compound; method; remark; electron barrier [eV]
ZnTe (110)–ScAl₃ interface; ML-r2SCAN with HSE06 band edges; this method failed a lab check; 0.96